These calculated values have been blurred a little, so none is exact

{"compound": "wurtzite GaN", "system": "Li on Ga's site next to interstitial F", "method": "approximate HSE06", "remark": "Li_Ga–F_i can rearrange into a lower defect; F_i can rearrange into a lower defect", "association energy for Li_Ga(-1) + F_i(-1) → Li_Ga–F_i(-2) [eV]": 0.5}